Surrogate-model predictions

Fm-3m Au(111) on P-3m1 Ti2O(0001) by estimated r²SCAN+rVV10 => interfacial work of separation 4.65 J/m2
cubic Ni3Ge(110)/orthorhombic TiGe2(010) interface by estimated r²SCAN+rVV10 => interfacial work of separation 3.78 J/m2
AlB2-type YSi2(11-20)/trigonal AgScSe2(0001) interface by estimated r²SCAN+rVV10 (remark: this method failed a lab check: work of separation) => interfacial work of separation 1.5 J/m2
interface between Cd(0001) and Mo-terminated MoB2(0001) by estimated r²SCAN+rVV10 (remark: this method has passed no lab check, and failed one on pairs that react) => interfacial work of separation 2.93 J/m2
Pbcn CaNb2O6(100) on P63mc ZnO(11-20) by estimated r²SCAN+rVV10 => interfacial work of separation 1.28 J/m2
cubic Pd13Te3(100)/tetragonal NbP(001) interface by estimated r²SCAN+rVV10 => interfacial work of separation 4.48 J/m2
interface between Ga(010) and Ti-terminated Ti2AlN(0001) by estimated r²SCAN+rVV10 (remark: this method has passed no lab check, and failed one on pairs that react) => interfacial work of separation 3.87 J/m2
CuZn(110) on TiO2(110) (rutile structure) by estimated r²SCAN+rVV10 (remark: this method failed a lab check: a work of adhesion's change between two substrates) => interfacial work of separation 1.12 J/m2